Estimates from a network trained on simulations for materials that may not exist

| formula | theory | remark | estimated Tauc gap [eV] |
|---|---|---|---|
| In0.09Ag0.08Se0.83 glass | ML-r2SCAN with HSE06's shift | a learned potential made the glass; this method failed a lab check | 0.98 |
| Ti0.36Se0.06S0.58 glass | ML-r2SCAN with HSE06's shift | a learned potential made the glass; this method failed a lab check | 2.10 |
| Sr0.53W0.47O1.94 glass | ML-r2SCAN with HSE06's shift | a learned potential made the glass; this method failed a lab check | 4.75 |
| Te0.68Hf0.32O2 glass | ML-r2SCAN with HSE06's shift | a learned potential made the glass; this method failed a lab check | 3.74 |